Compound  Space group  Theory  R(650 nm) [%]
Hf₁₀Zn₉Mo₂Ir₃  Ama2  ML-r2SCAN  56.8
ScPdTaAl  Cmc2₁  ML-r2SCAN  57.1
Ca₁₄YBi₃₀Pt₂₁Au₈  Amm2  ML-r²SCAN+rVV10  55.9
MgInAg  P-6m2  ML-r2SCAN  75.2
RhCuAl₂  P4/mmm  ML-r2SCAN  63.7
SrYSn₃  C2/m  ML-r2SCAN  51.1
LiSb₂TeSe₃  R3̄m  ML-r²SCAN+rVV10  38.8
Ba₃GaZn₂  P3̄m1  ML-r2SCAN  60.4
Y₃Pt₄Ga₂  C2/m  ML-r2SCAN  56.9
Ba7Au4P  Cm  ML-r2SCAN  45.3
Rh₄CuAl₅  P4/mmm  ML-r2SCAN  57.7
ZrGa2  P6/mmm  ML-r2SCAN  53.1
Sb₃TeS₂  P3̄m1  ML-r²SCAN+rVV10  51.8
Mn₉Fe₂MoP₁₂  Pm  ML-r2SCAN  50.9
Ca6RhS5  Cmmm  ML-r2SCAN  20.7
Zr8Au2In  C2/m  ML-r2SCAN  59.7